crystal  symmetry  case  method  remark  result
Sr2InRuO6  Fm-3m  -  ML-evGW0  -  estimated VBM–CBM gap 2.48 eV
HCdGaS₃  Cm, no. 8  -  ML-r²SCAN  -  r2SCAN electronic dielectric constant 5.07
Fm3̄m Na₂Se(110)/Fm3̄m SrS(100) heterojunction  -  -  ML-r2SCAN+rVV10 with HSE06 band edges  -  valence band lineup (Na₂Se measured from SrS) 0.21 eV
R3̄c In₂O₃(0001) covered by Fm3̄m TiC(100), coincidence cell 2  -  -  ML-r2SCAN+rVV10  this method failed a lab check  work per unit area to separate the interface into two free surfaces 1.06 J m-2
VPt in contact with AlN(0001)  -  -  ML-r2SCAN with HSE06 band edges  this method failed a lab check  n-type SBH 3.23 eV
amorphous (HfO₂)₀.₆₉₃(Sc₂O₃)₀.₁₇₆(Y₂O₃)₀.₀₇₈(La₂O₃)₀.₀₅₂  -  -  ML-r²SCAN  a learned potential made the glass  dielectric constant κ (static) 20.1
Cu₃CoS₄ (copper cobalt sulfide)  I4̄2m, no. 121  -  ML-r2SCAN+D4  -  K_0 91 GPa
intermetallic La₅CoAg  C2/c, no. 15  -  ML-r²SCAN  -  G 11.7 GPa
Ca₃ZrSc₂Ag₄Rh₂  P4/mmm, no. 123  -  ML-r²SCAN  -  G 27.8 GPa
In5Sb3Te3  Pmm2  (010) surface  ML-r2SCAN+rVV10  -  γ_surf 0.49 J m-2
intermetallic WSn₃ (301)  Pmmn, no. 59  -  ML-r²SCAN  -  DFT-r2SCAN adsorption energy of atomic hydrogen -0.53 eV
AcLi2  P6/mmm  (10-11) surface  ML-r2SCAN+rVV10  -  work function Φ 2.90 eV
GaB₁₅Se₁₆ (010)  Cm, no. 8  from the bulk band edges  ML-HSE06  -  ionization potential (IP) 5.58 eV
film of a-Al₀.₉Sc₀.₁O₁.₅ on ML MoS₂  -  -  ML-r2SCAN with hybrid band edges  a learned potential made the glass; this method failed a lab check  CBO (barrier for electrons) 2.35 eV
Ba₂₈Al₇Cu₅Si₂Sn₂₁  Cmce, no. 64  -  ML-r²SCAN  -  intraband plasma frequency 0.96 eV
alpha-rubidium oxalate  -  -  ML-r²SCAN  -  effective mass of electrons 4.6 m0